InAl2BiP4 [Cm, #8] | ML-r2SCAN | clamped-ion permittivity ε_∞ computed with the r2SCAN functional: 10
monolayer ZrS3 on Td-MoTe2 | ML-r²SCAN+rVV10 | unrelaxed work of adhesion: 0.3 J m⁻²